Surrogate-model predictions

ML-HSE06 run on rhombohedral perovskite LaAlO3, one Ag atom in place of a host Al atom in the first coordination shell of the As-on-O substitution finished: energy gain upon Ag_Al(-2) + As_O(-1) → Ag_Al–As_O(-3) = -0.02 eV
estimated HSE06 run on monoclinic ZrO2, 1NN complex of the Be_Zr substitutional defect with a single F atom replacing O finished: reaction energy gain for Be_Zr(+1) + F_O(+1) → Be_Zr–F_O(+2) = 0.33 eV